Estimates, from a fitted model

Table. ML-estimated dielectric constant.
Ge3(BiSe3)4 is 49
Sr2EuNbO6 is 32
Hf3GeO8 (Pbcn, #60) is 19
tantalum dioxychloride (TaO2Cl) is 30
Cd0.88Zn0.12As2 is 17
Ca2CoGe2O7 is 12
TbSnTaO6 is 20
K2Ho2Tc2Ge2O15 is 9
Ca3MgNb2O9 is 27
Ba0.85Co0.15Pd3O4 is 15
Ca3ZnPtO6 is 13
Sr2ZnSO6 (C2/m, #12) is 13
Ba2Ca2P2O is 28
cesium tantalate (CsTaO3) is 130
Ba7Nb2ZnP2O10 is 22
Pb2CCu2O6 (Pnma, #62) is 17